Source of all values: a machine-learned model estimating the named method's output, not calculations or measurements. Some random noise has been added.

With exchange and correlation described by ML-r2SCAN, the best-site segregation energy (interface minus semiconductor interior) for substitutional Sn located at the Ge(001)/RhGe boundary (remark: an idealized interface) is 0.0 eV.
The bulk-to-interface segregation energy that ML-r2SCAN assigns to the Al interstitial at the interface of Si(001) with an overlayer of CuSe$_2$ (remark: an idealized interface) is -4.93 eV.
Question: For the Pt interstitial where PtGa$_2$ (fluorite type) meets Si(111) (remark: an idealized interface), what is the energy of segregation (dopant at the optimal interface site minus dopant in the semiconductor) in ML-r2SCAN? Answer: -1.7 eV.
The segregation energy (dopant energy at the best interface site minus that inside the semiconductor) obtained with ML-r2SCAN for substitutional Al on the Ge site in the interfacial region of Mo$_2$B (relaxed from COD 1511240)/Ge(111) (remark: an idealized interface) is -0.92 eV.
